Machine-learning estimates, not calculations

rutile GeO2 in P4_2/mnm, Mo_i diffusion, charge state +1 | surrogate r2SCAN | migration barrier: 1.59 eV
CaF2 in Fm-3m, Cr migration by the interstitial mechanism, fluorite-type, charge +1 | ML-predicted r2SCAN | migration barrier: 1.9 eV
h-BN in P6_3/mmc, defect pair of a N-on-B antisite defect and a Zn substitutional on B | ML-estimated HSE06 | E_bind (> 0 is attractive) for Fermi energy at mid-gap: 1.13 eV
gallium nitride (GaN), defect pair of a B substitutional on Ga and interstitial Cu | ML-predicted HSE06 | E_bind (> 0 is attractive) for B_Ga^{×} + Cu_i′ → (B_Ga-Cu_i)′: 1.18 eV